At the ML-r2SCAN+rVV10 with HSE06 band edges level, Fm3̄m SrO(100) covered by Cmcm La₃TaO₇(100) shows a valence-band edge of La₃TaO₇ above that of SrO of 0.03 eV.